Machine-learning estimates, not calculations

trigonal ZrTe₂ (0001)/monoclinic In₂Ge₂O₇ (111) stack / ML-predicted r2SCAN+rVV10 (remark: this method failed a lab check: work of separation) / work of separation 0.35 J/m²
normal spinel MgIn₂S₄ (100)/rhombohedral NaLuS₂ (101̄4) stack / ML-predicted r2SCAN+rVV10 / work of separation 0.48 J/m²
hexagonal Dy (101̄1)/rhombohedral MoS₂ (0001) stack / ML-predicted r2SCAN+rVV10 (remark: this method failed a lab check: work of separation) / work of separation 1.71 J/m²
orthorhombic Ni₃B (001)/CrSi2-type NbGe₂ (101̄0) stack / ML-predicted r2SCAN+rVV10 / work of separation 4.2 J/m²
P63/mmc Ta2AlC(0001) on P213 PtAl(111) / ML-predicted r2SCAN+rVV10 / work of separation 4.61 J/m²
Fm-3m Au(100) on Pnma TcP3(100) / ML-predicted r2SCAN+rVV10 (remark: this method failed a lab check: work of separation) / work of separation 2.04 J/m²
C-type Lu₂Si₂O₇ (110)/cubic BP (110) stack / ML-predicted r2SCAN+rVV10 / work of separation 0.78 J/m²
tetragonal CoGa₃ (001)/D03 LaMg₃ (111) stack / ML-predicted r2SCAN+rVV10 / work of separation 2.92 J/m²
Rh (111)–Al-terminated 211 MAX-type Ti₂AlN (0001) interface / ML-predicted r2SCAN+rVV10 (remark: this method has passed no lab check, and failed one on pairs that react) / work of separation 4.91 J/m²
trigonal Sb₂Te (0001)/anti-ThCr2Si2-type La₂BiO₂ (101) stack / ML-predicted r2SCAN+rVV10 / work of separation 0.93 J/m²
Pm-3m Ba3SnO(100) on Cmcm LaRh(001) / ML-predicted r2SCAN+rVV10 / work of separation 1.48 J/m²
P21/c SrBiO3(10-1) on R-3m RbDyO2(0001) / ML-predicted r2SCAN+rVV10 / work of separation 0.51 J/m²
P63/m Ti3Se4(10-10) on R-3m RbPrSe2(10-14) / ML-predicted r2SCAN+rVV10 (remark: this method failed a lab check: work of separation) / work of separation 0.85 J/m²
tetragonal Sn (101)/rhombohedral RbLuO₂ (0001) stack / ML-predicted r2SCAN+rVV10 (remark: this method failed a lab check: work of separation) / work of separation 0.36 J/m²
P-1 CaGe2O5(010) on I4/mmm Sr2TiO4(001) / ML-predicted r2SCAN+rVV10 / work of separation 0.62 J/m²
hexagonal HfB₂ (101̄1)/rhombohedral RbNdSe₂ (101̄4) stack / ML-predicted r2SCAN+rVV10 (remark: this method failed a lab check: work of separation) / work of separation 1.17 J/m²